Surrogate-model predictions

When interstitial H next to interstitial K in α-quartz SiO2 (space group P3221) is calculated with ML-HSE06, the binding energy (positive if they attract) (H_i(+1) + K_i(+1) → H_i–K_i(+2)) is -0.99 eV. We ran ML-predicted HSE06 on the Sc(Hf)–Coᵢ complex in polar orthorhombic HfO₂ (space group Pca2₁) (remark: shallow levels aren't counted) and found that its transition level above valence band (+3/+2) is 0.29 eV. We ran estimated HSE06 on the Crᵢ–Crᵢ complex in Si and found that its binding energy (positive if they attract) (between neutral defects) is 0.98 eV. When the Nᵢ–Niᵢ complex in 2H-MoS₂ (space group P6₃/mmc) is calculated with estimated HSE06 (remark: shallow levels aren't counted), the transition level above valence band (0/-1) is 1.09 eV. When B diffusing interstitially in GaN (singly negative) is calculated with ML-HSE06, the migration barrier is 1.77 eV. We ran ML-predicted HSE06 on the B(Si)–Fᵢ complex in 3C-SiC (space group F4̄3m) (remark: shallow levels aren't counted) and found that its transition level above valence band (+1/0) is 0.1 eV. We ran ML-r²SCAN on Al migration by the interstitial mechanism in Cu2O (space group Pn-3m) (cuprite, charge +3) and found that its migration barrier is 0.7 eV. We ran ML-predicted HSE06 on Ca on Al's site next to Te on N's site in wurtzite AlN (space group P63mc) and found that its binding energy (positive if they attract) (Ca_Al(+1) + Te_N(+2) → Ca_Al–Te_N(+3)) is 2.06 eV.